# Predictions of a model fitted to DFT

According to ML-r2SCAN+rVV10, K3PuBi2P2S9 [No. 1] has a hole mass of 21.7 m_e.